## ML HfSe2 contacted by PtTe2
ML-r2SCAN+rVV10 results
unrelaxed work of separation: 0.3 J/m²

## ML MoTe2 contacted by ZrTe2
ML-r2SCAN+rVV10 results
unrelaxed work of separation: 0.3 J/m²

## ML α-In2Se3 (tetrahedral In down) contacted by Zr(0001)
ML-r2SCAN+rVV10 results
unrelaxed work of separation: 5.8 J/m²

## monolayer SnS on AuIn2(111)
ML-r2SCAN+rVV10 results
unrelaxed work of separation: 0.6 J/m²

## monolayer Bi2Te3 on Ru(11-20)
ML-r2SCAN+rVV10 results
unrelaxed work of separation: 4.1 J/m²

## ML BiOCl contacted by Cd(0001)
ML-r2SCAN+rVV10 results
unrelaxed work of separation: 0.3 J/m²

## ML GaS contacted by Tl(10-10)
ML-r2SCAN+rVV10 results
unrelaxed work of separation: 0.3 J/m²

## ML h-BN contacted by Ca2N
ML-r2SCAN+rVV10 results
unrelaxed work of separation: 0.4 J/m²

## monolayer MoS2 on Bi(01-12)
ML-r2SCAN+rVV10 results
unrelaxed work of separation: 0.4 J/m²

## monolayer ZrNCl on Rh(111)
ML-r2SCAN+rVV10 results
unrelaxed work of separation: 0.5 J/m²

## ML GeSe contacted by Ag(111)
ML-r2SCAN+rVV10 results
unrelaxed work of separation: 0.9 J/m²

## ML MoTe2 contacted by HfN(100)
ML-r2SCAN+rVV10 results
unrelaxed work of separation: 1.4 J/m²

## ML BiOCl contacted by CoSi2(110)
ML-r2SCAN+rVV10 results
unrelaxed work of separation: 0.3 J/m²

## ML GeS contacted by TiN(100)
ML-r2SCAN+rVV10 results
unrelaxed work of separation: 0.8 J/m²

## ML Bi2Se3 contacted by NbC(100)
ML-r2SCAN+rVV10 results
unrelaxed work of separation: 0.7 J/m²

## ML antimonene contacted by HfSiS
ML-r2SCAN+rVV10 results
unrelaxed work of separation: 0.3 J/m²

## ML HfSe2 contacted by TiC(100)
ML-r2SCAN+rVV10 results
unrelaxed work of separation: 0.5 J/m²

## ML SnS contacted by Ir(111)
ML-r2SCAN+rVV10 results
unrelaxed work of separation: 1.9 J/m²

## monolayer WSi2N4 on Ca2N
ML-r2SCAN+rVV10 results
unrelaxed work of separation: 0.8 J/m²

## ML MoSSe (S side down) contacted by Sb(0001)
ML-r2SCAN+rVV10 results
unrelaxed work of separation: 0.3 J/m²

## monolayer ZrS2 on TaN(100)
ML-r2SCAN+rVV10 results
unrelaxed work of separation: 2.1 J/m²

## monolayer h-BN on NbN(100)
ML-r2SCAN+rVV10 results
unrelaxed work of separation: 0.5 J/m²

## monolayer antimonene on Sc(0001)
ML-r2SCAN+rVV10 results
unrelaxed work of separation: 3.5 J/m²

## ML Bi2Te3 contacted by ZrC(100)
ML-r2SCAN+rVV10 results
unrelaxed work of separation: 0.5 J/m²

## ML BiOBr contacted by Pd(100)
ML-r2SCAN+rVV10 results
unrelaxed work of separation: 0.8 J/m²

## ML BiOCl contacted by Ru(10-10)
ML-r2SCAN+rVV10 results
unrelaxed work of separation: 0.7 J/m²

## ML arsenene contacted by Re(10-10)
ML-r2SCAN+rVV10 results
unrelaxed work of separation: 3.6 J/m²

## ML SnSe contacted by Zn(10-10)
ML-r2SCAN+rVV10 results
unrelaxed work of separation: 0.6 J/m²

## monolayer α-In2Se3 (octahedral In down) on ZrN(100)
ML-r2SCAN+rVV10 results
unrelaxed work of separation: 2.0 J/m²

## monolayer WSe2 on Cu(111)
ML-r2SCAN+rVV10 results
unrelaxed work of separation: 0.8 J/m²

## ML ZrS3 contacted by Au(100)
ML-r2SCAN+rVV10 results
unrelaxed work of separation: 0.6 J/m²

## monolayer PtSe2 on Sc(0001)
ML-r2SCAN+rVV10 results
unrelaxed work of separation: 3.8 J/m²